Surrogate-model predictions for known or invented materials (not simulated directly):

| Compound | Space group | Theory | Result |
|---|---|---|---|
| tetragonal ordered OIn$_{0.2}$Al$_{0.8}$(110) | P4/mmm, tetragonal | ML-RPBE | RPBE-calculated hydrogen adsorption energy ΔE_H* -0.35 eV |
| monoclinic ordered Ta$_{0.5}$Nb$_{2.5}$C$_2$(11$\bar{2}$) | C2/m, monoclinic | ML-RPBE | adsorption energy of CO calculated with the RPBE functional -3.38 eV |